ML-r2SCAN gives GeCuSb2 (space group P4/nmm) a predicted bandgap energy of 0.00 eV.
ML-r²SCAN with HSE06 band edges gives the Va_O defect in TaTi₂O₆ (space group P-42₁m) (remark: further charges may be stable) a transition level ε(0/-1) measured from the VBM of 1.38 eV.